Surrogate-model predictions

wurtzite AlN in P63mc, In on the Al sublattice and substitutional Li on the Al site side by side; surrogate HSE06 (remark: shallow levels aren't counted); ε(+1/0) − E_V 0.45 eV
monoclinic ZrO2 in P21/c, Mg_Zr-Co_i pair; ML-HSE06 (remark: shallow levels aren't counted); transition level above valence band (+3/+1) 0.67 eV